Predictions of a model fitted to DFT (not calculations).

Q: What does ML-DFT (r2SCAN) give for CaMnSe2 (P3m1)?
A: The effective mass of a hole (m*_h) is 1.79 m_0.

Task: estimate the ML-DFT (r2SCAN) result for RhLaSeSO (P-1).
Answer: effective mass of a hole (m*_h) 1.09 m_0

Task: estimate the ML-DFT (r2SCAN) result for Rb2CaFeC6N6 (Fm-3m).
Answer: effective mass of a hole (m*_h) 5.4 m_0

Q: What does ML-r²SCAN+rVV10 give for CsCuBeS2 (Cmme)?
A: The effective mass of a hole (m*_h) is 0.90 m_0.

Q: What does ML-DFT (r2SCAN) give for Mg(OH)F (Pnma)?
A: The effective mass of a hole (m*_h) is 3.18 m_0.

Task: estimate the ML-r²SCAN+rVV10 result for C13H14ClN3O2 (P2_1).
Answer: effective mass of a hole (m*_h) 9.9 m_0

Q: What does ML-r²SCAN+rVV10 give for Ga2Mg2BaN4 (R3)?
A: The effective mass of a hole (m*_h) is 1.80 m_0.

Q: What does ML-HSE06 with spin-orbit coupling where it matters, averaged at 300 K, over all directions give for Li4H8C15N9 (P2_1)?
A: The HSE06 mean hole effective mass m_h* is 10.2 m_0.

Task: estimate the ML-DFT (r2SCAN) result for Cd5Al6Ra3Si2O21 (P-3m1).
Answer: effective mass of a hole (m*_h) 5.7 m_0

Q: What does ML-DFT (r2SCAN) give for Sb2H3P3O9 (P-1)?
A: The effective mass of a hole (m*_h) is 2.50 m_0.

Task: estimate the ML-r²SCAN+rVV10 result for ZnCs2Br5 (Cc).
Answer: effective mass of a hole (m*_h) 4.8 m_0

Task: estimate the ML-r²SCAN+U+rVV10 result for CoTcBr6 (P-31m).
Answer: effective mass of a hole (m*_h) 3.8 m_0

Q: What does ML-r²SCAN+U give for ZrSc2Sr3O9 (C2)?
A: The effective mass of a hole (m*_h) is 2.59 m_0.

Q: What does ML-r²SCAN+rVV10 give for CaLiI3 (P2_1/m)?
A: The effective mass of a hole (m*_h) is 1.65 m_0.

Task: estimate the ML-r²SCAN+rVV10 result for Ba5Sb4 (Cmce).
Answer: effective mass of a hole (m*_h) 0.55 m_0

Q: What does ML-DFT (r2SCAN) give for TiBa2O4 (Ama2)?
A: The effective mass of a hole (m*_h) is 4.1 m_0.